Estimates for ideal, clean interfaces

surrogate r2SCAN+rVV10 run on film of AlB2-type YSi2(11-20) on hexagonal GaS(0001) (remark: this method failed a lab check: work of separation) finished: work of separation = 0.3 J/m2